{"formula": "Al4 Ca2 Cu1 Ni3", "sg": "No. 115", "xc": "ML-r2SCAN meta-GGA", "hyperbolic bandwidth [eV]": 0.000}
{"formula": "Ag3 Cr1 S4", "sg": "No. 162", "xc": "ML-r²SCAN+rVV10", "hyperbolic bandwidth [eV]": 0.000}
{"formula": "Ca2 Pt1 Zn5", "sg": "No. 63", "xc": "ML-r2SCAN meta-GGA", "hyperbolic bandwidth [eV]": 0.000}
{"formula": "Ta4NiIn", "sg": "P4/mcc", "xc": "ML-r2SCAN meta-GGA", "hyperbolic bandwidth [eV]": 0.000}
{"formula": "Ag1 Al5 Ca1 Pt1", "sg": "No. 44", "xc": "ML-r2SCAN meta-GGA", "hyperbolic bandwidth [eV]": 0.000}
{"formula": "SrZnBeBi2", "sg": "C2/m", "xc": "ML-r²SCAN+rVV10", "hyperbolic bandwidth [eV]": 0.000}
{"formula": "Ag2 Ge4 Pd1 V1", "sg": "No. 38", "xc": "ML-r2SCAN meta-GGA", "hyperbolic bandwidth [eV]": 0.000}
{"formula": "Cu1 Pd1 Sr1 Zn2", "sg": "No. 166", "xc": "ML-r2SCAN meta-GGA", "hyperbolic bandwidth [eV]": 0.000}
{"formula": "Cu5 Dy5 Pb3 Pt2", "sg": "No. 35", "xc": "ML-r2SCAN meta-GGA", "hyperbolic bandwidth [eV]": 0.000}
{"formula": "Ga3 Pt4 Sb1 Sr2", "sg": "No. 115", "xc": "ML-r2SCAN meta-GGA", "hyperbolic bandwidth [eV]": 0.000}
{"formula": "Ge3 H4 Hf8 Si9", "sg": "No. 38", "xc": "ML-r2SCAN meta-GGA", "hyperbolic bandwidth [eV]": 0.000}
{"formula": "Al3 Ba1 In2 Sr2", "sg": "No. 194", "xc": "ML-r2SCAN meta-GGA", "hyperbolic bandwidth [eV]": 0.000}
{"formula": "Au1 Ni5 Pd4 Rh2 Ru1", "sg": "No. 1", "xc": "ML-r2SCAN meta-GGA", "hyperbolic bandwidth [eV]": 0.000}
{"formula": "Sc1 Si2 Y2", "sg": "No. 12", "xc": "ML-r2SCAN meta-GGA", "hyperbolic bandwidth [eV]": 0.000}
{"formula": "LaAu5", "sg": "P6/mmm", "xc": "ML-r2SCAN meta-GGA", "hyperbolic bandwidth [eV]": 0.000}
{"formula": "Au2 Hf1 Ir1", "sg": "No. 123", "xc": "ML-r2SCAN meta-GGA", "hyperbolic bandwidth [eV]": 0.000}
{"formula": "Ba1 Cu3 Hf3", "sg": "No. 59", "xc": "ML-r2SCAN meta-GGA", "hyperbolic bandwidth [eV]": 0.000}
{"formula": "Ca1 Ir1 Rh1 Zn1", "sg": "No. 160", "xc": "ML-r2SCAN meta-GGA", "hyperbolic bandwidth [eV]": 0.000}
{"formula": "Ca1 Si2 Zr1", "sg": "No. 8", "xc": "ML-r2SCAN meta-GGA", "hyperbolic bandwidth [eV]": 0.000}
{"formula": "Ba3 In3 Pd1", "sg": "No. 12", "xc": "ML-r2SCAN meta-GGA", "hyperbolic bandwidth [eV]": 0.000}
{"formula": "Ce1 In3 Zr12", "sg": "No. 123", "xc": "ML-r2SCAN meta-GGA", "hyperbolic bandwidth [eV]": 0.000}
{"formula": "CoAu5", "sg": "Immm", "xc": "ML-r2SCAN meta-GGA", "hyperbolic bandwidth [eV]": 0.000}
{"formula": "BaFeMoN", "sg": "P4/nmm", "xc": "ML-r2SCAN meta-GGA", "hyperbolic bandwidth [eV]": 0.041}
{"formula": "InCrY4", "sg": "C2/m", "xc": "ML-r2SCAN meta-GGA", "hyperbolic bandwidth [eV]": 0.000}
{"formula": "Ag1 Al9 Sc2", "sg": "No. 123", "xc": "ML-r2SCAN meta-GGA", "hyperbolic bandwidth [eV]": 0.000}
{"formula": "Sc3TiZn4", "sg": "P4/mmm", "xc": "ML-r2SCAN meta-GGA", "hyperbolic bandwidth [eV]": 0.000}
{"formula": "Ga5 Hg8 Rb2 Th3", "sg": "No. 123", "xc": "ML-r2SCAN meta-GGA", "hyperbolic bandwidth [eV]": 0.000}
{"formula": "Cr2 In1 Mg2 Y1", "sg": "No. 1", "xc": "ML-r2SCAN meta-GGA", "hyperbolic bandwidth [eV]": 0.000}
{"formula": "Al1 La1 Pd4", "sg": "No. 65", "xc": "ML-r2SCAN meta-GGA", "hyperbolic bandwidth [eV]": 0.000}
{"formula": "Ag1 As2 Ba1 Cu1", "sg": "No. 119", "xc": "ML-r²SCAN+rVV10", "hyperbolic bandwidth [eV]": 0.000}
{"formula": "Al1 Bi1 Ge1", "sg": "No. 9", "xc": "ML-r²SCAN+rVV10", "hyperbolic bandwidth [eV]": 0.028}
{"formula": "Ge4 La2 Pt1 Zn1", "sg": "No. 38", "xc": "ML-r2SCAN meta-GGA", "hyperbolic bandwidth [eV]": 0.000}